At the ML-r2SCAN+rVV10 level, Sr6PbZr(BO3)6 (space group R-3) shows a shear modulus of 39.6 GPa.

According to ML-r2SCAN+rVV10, PSeS3 (space group P21/c) has an estimated band gap of 1.87 eV.

At the ML-r2SCAN level, a (010) slab of Fe2Rh2H (space group No. 64) shows a work function of 4.66 eV.

At the ML-r2SCAN with HSE06's shift level, amorphous Ti62Fe19Pb12Zr7 oxide (remark: a learned potential made the glass; this method failed a lab check) shows an estimated Tauc gap of 3.82 eV.

At the ML-r2SCAN+rVV10 level, non-crystalline Hf–La–Al–Zr–O–N (14 at.% Hf, 11.8 at.% La, 9.5 at.% Al, 2.7 at.% Zr, 55.9 at.% O and 6.2 at.% N) (remark: a learned potential made the glass) shows a Young's modulus of 115 GPa.

At the ML-r2SCAN+rVV10 level, Pd(001) bonded to TaN-terminated Ta2N(−12−11) (ε-Fe2N structure) (remark: this method failed a lab check) shows a work of separation of 4.64 J/m².

According to ML-HSE06, CsLuSc2W3O14 (space group No. 10) has an electronic permittivity of 3.76.

According to ML-r2SCAN+rVV10, Ca6PH18C6I9N5 (space group No. 6) has an electron effective mass of 3.4 electron masses.

According to ML-r2SCAN+rVV10, Sr6AgSb2Au (space group No. 11) has a plasma frequency of 1.25 eV.

According to ML-r2SCAN, ZnSeO4 (space group No. 14) has a shear modulus of 36.7 GPa.

According to ML-r2SCAN, ZrCoGa5 (space group P4/mmm) has a formation energy of -0.41 eV per atom.

At the ML-r2SCAN+rVV10 level, KLi7Mg8Ga16Ag8Te40 (space group No. 1) shows a bulk modulus of 36.8 GPa.